formula  space group  method  Drude plasma frequency [eV]
Sr7Sn3N2  Cmmm  ML-DFT-r2SCAN  1.4